{"formula": "PdH on GaN(0001)", "xc": "ML-r2SCAN with HSE06 band edges", "remark": "this method failed a lab check", "n-type SBH [eV]": 1.6}
{"formula": "CuNbF8", "sg": "#4", "xc": "ML-r2SCAN+rVV10", "hole eff. mass [m_e]": 16}